Estimates, from a fitted model

ML-estimated c lattice parameter [Å]:
SrTm2S4 (I4/m) 11.4
Eu2Ge3Ir (P63/mmc) 5.9
Nb2SiCr3 (P63/mmc) 6.8
VAgN2 (R-3m) 15.0
Co2Cu3Si (P63/mmc) 5.2
KRh2Sb0.06P1.94 (I4/mmm) 14.0
Ce2InC2 (P4/mbm) 6.7
Zr5In3 (P63/mcm) 5.9
K2MoCl6O18 (R-3) 11.5
Tl2WO4 (P-3m1) 8.1
Mo0.62Ta0.38Se2 (R3m) 20.3
SrLa2Y2O7 (I4/mmm) 15.0
LaLuV2O8 (I41/amd) 6.5
AgGa0.66In0.34Se2 (I-42d) 12.0
ZrIrGa (P-62c) 4.53
GdAl7.2Co0.8Fe3.96 (I4/mmm) 6.3
ScH3 (R-3c) 8.4
YIrIn (P-62m) 3.98
Mg3Sc0.04Sb1.9Te0.1 (P-3m1) 8.1
Mg(ErH4)2 (P42nm) 6.9
CsZnP (P4/nmm) 10.3
LaBiS2Te (P4/nmm) 16.7
Cs6Zn3Sb4S12 (R3) 12.7
NMoCo (P63/mmc) 6.3
CaIr2Si2 (I4/mmm) 10.3
LiHBr2F12 (I4/mcm) 11.6
TbEuSi3Rh (P63/mmc) 5.7
RbCoSe2 (R-3m) 16.5
ErAl3.36Fe8.64 (I4/mmm) 5.7
Pb0.9Sr0.1S2 (P3m1) 9.5
CuIn0.96Se0.15Te1.85 (I-42d) 12.9
ScNdSb2 (P4/nmm) 10.8